Properties predicted by machine learning for materials that may not exist (not first-principles results)

HgGa4P4S (R3m); ML-r2SCAN; clamped-ion dielectric permittivity ε(∞): 9.4
orthorhombic AgAlBeTe3 (C2221), (001) slab; ML-r²SCAN+rVV10; surface formation energy: 0.51 J/m2
trigonal CuSSeY (P3m1); ML-r2SCAN; K_0: 75 GPa
hexagonal Rh7Zn (P-6m2), (10-10) slab; ML-r2SCAN; surface formation energy: 2.19 J/m2
monoclinic La4P2Se3 (C2/m), (31-2) slab; ML-r2SCAN; surface formation energy: 0.51 J/m2
Ag2BeGeS4 (Pmn21), (110) surface; ML-r2SCAN; surface formation energy: 0.26 J/m2
melt-quenched amorphous Hf6Te40Se54 (at.%); ML-r2SCAN (remark: a learned potential made the glass); low-frequency dielectric constant: 22.4
rhombohedral Ni2O6TeZn (R3); ML-HSE06, on the structure from r²SCAN+U; electronic contribution to the relative permittivity at the HSE06 level: 4.19
largely disordered Ti3Ba on amorphous ZrO2; ML-r2SCAN (remark: a learned potential made the glass); unrelaxed W_sep: 3.95 J/m2
orthorhombic Nb3O6Ti (Pmma), (210) slab; ML-r²SCAN+rVV10; surface formation energy: 1.67 J/m2
hexagonal S3Ta2 (P-62m), (10-11) slab; ML-r²SCAN+rVV10; workfunction: 4.48 eV
bilayer Bi2S3; ML-r²SCAN+rVV10 (remark: this method failed a lab check); energy per unit area required to separate the layers: 0.271 J/m2
tetragonal AsCuNa2S4 (I-4); ML-r²SCAN+rVV10; effective mass of electrons: 1.22 m_e
Sb dissolved in Ag at 450 K; ML-r2SCAN; free energy of solute segregation to grain boundaries: -0.19 eV
CaGd5Y2N8 (P-1); ML-r2SCAN; plasma frequency ω_p: 2.13 eV
W(110) contact to 1L PdSe2; ML-r²SCAN+rVV10 with HSE06 band edges (remark: this method failed a lab check); Schottky barrier height for electrons: 1.14 eV